formula; space group; theory; non-SOC r2SCAN band gap [eV]
MnBiO2F; P2_1/m, monoclinic; ML-r2SCAN; 2.0
ScSeI; Pmmn; ML-r2SCAN; 1.6
SnAsH5C2O3; P21; ML-r2SCAN; 3.8
N6H8Na2O11Mo2; P-1; ML-r2SCAN; 3.4
IrSr2BaO6; P2_1/c, monoclinic; ML-r2SCAN; 0.9
K2O; R-3m, rhombohedral; ML-r2SCAN; 2.2
Mg3TeO6; P21/c; ML-r2SCAN; 4.1
TcNa2H9; P-62m, hexagonal; ML-r2SCAN; 5.1
Ta7GdO19; P-6c2, hexagonal; ML-r2SCAN; 3.7
GaAs3O9; Amm2, orthorhombic; ML-r2SCAN; 3.2
Pb2Ga2Ca2O9; Pbcn, orthorhombic; ML-r2SCAN; 1.6
AgK2Cl3; Pnma, orthorhombic; ML-r2SCAN; 3.5
B12H36Br8N6Te2Pd3; P-1, triclinic; ML-r2SCAN; 1.7
Sr2Ag8Se7; Pmn21; ML-r2SCAN; 0.6
IrCsCl4; C2/m, monoclinic; ML-r2SCAN; 1.8
Mg2HOAt; C2/m, monoclinic; ML-r2SCAN; 3.1
C5H5NO4Bi; P212121; ML-r2SCAN; 3.7
Ga2NiTe2Se2; C2, monoclinic; ML-r2SCAN; 0.6
YBiO2Se; P21/m; ML-r2SCAN; 2.4
C14H13AgN2O10; P-1, triclinic; ML-r2SCAN; 2.1
C8H12N6O4; P21/c; ML-r2SCAN; 4.6
GaInSeS2; Cc, monoclinic; ML-r2SCAN; 1.9
GaZnOP; P3m1, trigonal; ML-r2SCAN; 1.2
AlFrCs2H6; Fm-3m, cubic; ML-r2SCAN; 3.0
C6H6N2S2; P2_1/c, monoclinic; ML-r2SCAN; 2.5
SiCO4; P-3m1, trigonal; ML-r2SCAN; 6.5
Cr2GaKO8; P-3m1, trigonal; ML-r2SCAN; 2.7
SnIrH5; Cmcm; ML-r2SCAN; 0.9
NiInCd2S3N; P2_12_12_1, orthorhombic; ML-r2SCAN; 0.6
Ba3SbP; P31m; ML-r2SCAN; 1.1
Ag3N5O6; Cmc2_1, orthorhombic; ML-r2SCAN; 2.5
BiCd2YSr2Se7; P-4m2, tetragonal; ML-r2SCAN; 1.5